Estimated by a model fitted to DFT

With surrogate r²SCAN+rVV10, we obtain for ε-Cu₁₅Si₄ (110) deposited on cubic BAs (110) (remark: this method failed a lab check: work of separation) a W_sep of 2.06 J/m2.

Calculations on Nb₂O₅ (110) covered by Pt (111) with surrogate r²SCAN+rVV10 (remark: this method failed a lab check: a work of adhesion's change between two substrates) yield a W_sep of 1.11 J/m2.

Calculations on Li(110) on HfGeO4(001) (scheelite structure) with surrogate r²SCAN+rVV10 (remark: this method failed a lab check: a work of adhesion's change between two substrates) yield a W_sep of 2.56 J/m2.

Calculations on tetragonal Ba₂Nb₅O₉ (001) deposited on tetragonal XeF₂ (101) with surrogate r²SCAN+rVV10 (remark: this method failed a lab check: work of separation) yield a W_sep of 4.04 J/m2.